Machine-learning estimates, not calculations

diamond cubic Si (Fd-3m), interstitial Cu beside substitutional Au on the Si sublattice; surrogate HSE06 (remark: shallow levels aren't counted); location of ε(+1/0) above the valence band edge: 0.31 eV